Formula  Symmetry  Theory  Inverse volume compressibility [GPa]
Mn6Sb5Al  P2/m  ML-DFT (r2SCAN)  57
Sr2PtAgN  P4/mmm  ML-r2SCAN+rVV10  64
Sc5Y3TeSe5  C2/m  ML-DFT (r2SCAN)  77
Pt3RhMg4  P4/mmm  ML-DFT (r2SCAN)  135
Sn6Ni7Mn4  Im-3m  ML-DFT (r2SCAN)  117
PdFe3Cr3Y3O15  P212121  ML-r2SCAN+U  188
GaInPt  F-43m  ML-DFT (r2SCAN)  117
ScAsP2Se6  R-3  ML-r2SCAN+rVV10  21
Sc3Cu2Ga4  C2/m  ML-DFT (r2SCAN)  95
ScFe2O6  P-31m  ML-DFT (r2SCAN)  174
Bi8Y12Se5S10  R-3m  ML-r2SCAN+rVV10  51
Ba2Si9Pt14Au5  Fd-3m  ML-DFT (r2SCAN)  168